Neural-network predictions for real and hypothetical materials

hexagonal NbAu<sub>2</sub>(10-10) on monoclinic GaTe(20-1) was studied in ML-r2SCAN+rVV10 (remark: this method failed a lab check), where its interface separation energy equals 1.65 J m⁻².
Within ML-r2SCAN+rVV10, hexagonal AlN(10-10) on cubic MgCu<sub>2</sub>(100) (remark: this method failed a lab check) is found to have an interface separation energy of 2.32 J m⁻².
cubic Rh(111) on cubic Al(110) was studied in ML-r2SCAN+rVV10 (remark: this method failed a lab check), where its interface separation energy equals 4.91 J m⁻².
Within ML-r2SCAN+rVV10, cubic NiAl(110) on rhombohedral Ba<sub>3</sub>P<sub>2</sub>O<sub>8</sub>(0001) (remark: this method failed a lab check) is found to have an interface separation energy of 0.41 J m⁻².